Estimates, from a fitted model

For each compound: ML-estimated volume per atom [Å³]; ML-estimated formation enthalpy per atom [eV/atom]; ML-estimated bulk modulus [gigapascals]; ML-estimated Young's modulus [GPa]; ML-estimated thermal conductivity [W/(m K)]
RbZn$_{3}$Ru$_{2}$O$_{9}$, 14.11 -1.43 68 75 2.6
Rb2PAgSe4, 30.8 -0.73 18.7 20.7 0.47
Na3HfIn3W6O26, 12.16 -2.32 117 114 2.5
FeH3NF3, 9.39 -1.50 35.4 46.8 2.0
YHC$_{4}$O$_{9}$, 12.79 -1.80 33.5 42.6 2.5
MoH10C2Se4N2, 13.32 -0.22 13.2 18.6 2.1
Na$_{8}$N$_{2}$S (#109), 20.6 -0.36 29.8 40.7 2.1
Sr$_{2}$CaV$_{2}$O$_{8}$, 13.80 -3.05 81 100 2.1
H$_{8}$CdC$_{2}$N$_{4}$Cl$_{2}$O$_{2}$, 11.54 -0.60 16.6 21.4 1.0
Li$_{13}$Tl$_{21}$Cu$_{6}$, 20.4 -0.15 40.0 41.6 42
F4H4O5N6, 11.21 -0.38 10.5 16.2 1.6
La$_{2}$SeIBrO$_{8}$, 17.00 -2.03 55 66 1.3
Cs$_{2}$BPd$_{3}$, 26.6 -0.19 33.6 33.8 2.7
Ce$_{2}$Pd$_{2}$Zn, 22.3 -0.72 72 67 10
CsHoTePb$_{3}$S$_{8}$, 28.0 -0.75 29.4 39.9 0.50
Ca$_{2}$Y$_{2}$CdSi$_{4}$O$_{16}$, 12.79 -3.22 123 137 2.2